{"formula": "La5Se2S5", "sg": "C2/m", "xc": "ML-r2SCAN meta-GGA", "formation energy [eV per atom]": -2.4}